Calculated results with some random noise added

- wurtzite GaN (P63mc), complex of an interstitial Be atom and B occupying one Ga site at nearest-neighbour separation: approximate HSE06 +2/0 level, VBM-referenced 2.8 eV
- tetragonal rutile SnO2, 1NN complex of N on the O sublattice with substitutional N on the O site: approximate HSE06 ε(+3/+2) − E_V 1.69 eV
- HfO2 (Pca21), V_Hf-H_i complex: approximate HSE06 (remark: the host may rearrange around v_Hf–H_i(+2); a lower state of v_Hf–H_i(+2) may be missing; the host may rearrange around v_Hf–H_i(+1)) ε(+2/+1) − E_V 1.19 eV
- alpha-Al2O3 (R-3c), substitutional N on the O site as a nearest neighbour of Cl at a site normally held by O: approximate HSE06 (remark: Cl_O–N_O(+4) may not be converged; the host may rearrange around Cl_O–N_O(+4)) transition level above valence band (+4/+2) 1.07 eV
- wurtzite AlN, first-neighbour pair formed by C substituting for N and a vacancy left by a missing Al atom: approximate HSE06 (remark: C_N–v_Al(+4) can rearrange into a lower defect; C_N–v_Al(+4) may not be converged; C_N–v_Al(+3) can rearrange into a lower defect; C_N–v_Al(+3) may not be converged; C_N–v_Al can rearrange into a lower defect) +4/+3 charge-state transition energy above the VBM 1.34 eV
- α-quartz SiO2, Hf on Si's site next to N on O's site: approximate HSE06 (+1/0) level measured from the valence band maximum 1.97 eV
- silicon, interstitial nickel: approximate HSE06 (remark: at or just beyond a band edge in HSE06) E(+1/0) − E_VBM 0.52 eV
- Hf0.5Zr0.5O2 in hafnia's polar orthorhombic form, with Hf and Zr in alternate (001) planes, N at an O site paired with W on the Hf site: approximate HSE06 (remark: a level of N_O–W_Hf may be missing) transition level above valence band (+1/0) 3.82 eV
- C (Fd-3m), Al_C substitutional defect directly beside O at a site normally held by C: approximate HSE06 (remark: Al_C–O_C(-3) may not be converged; at or just beyond a band edge in HSE06) position of the -2/-3 level above the VBM 5.37 eV
- zircon (ZrSiO4), interstitial H: approximate HSE06 transition level for +1/-1 relative to the VBM 4.89 eV
- hexagonal La2O3, N_O-Si_La pair: approximate HSE06 +3/+2 ionization level above the VBM 1.76 eV
- beta-Ga2O3 (C2/m), Al at a site normally held by Ga in the first coordination shell of a single Be atom replacing Ga: approximate HSE06 location of ε(0/-1) above the valence band edge 1.22 eV
- InGaZnO4 (P2/m), Sn_In-V_Zn complex, an ordered alloy: approximate HSE06 (remark: the host may rearrange around Sn_In–v_Zn(+1); Sn_In–v_Zn can rearrange into a lower defect) (+1/-1) level measured from the valence band maximum 0.95 eV
- zinc-blende GaAs, substitutional selenium on the arsenic sublattice next to a vacant gallium site: approximate HSE06 transition level for 0/-1 relative to the VBM -0.27 eV
- 4H-SiC, Mg_Si-Mg_Si complex: approximate HSE06 (remark: Mg_Si–Mg_Si can rearrange into a lower defect) transition level for -2/-3 relative to the VBM 0.98 eV
- α-SnO (P4/nmm), first-neighbour pair formed by the O vacancy and the O monovacancy: approximate HSE06 transition level above valence band (+2/0) 0.18 eV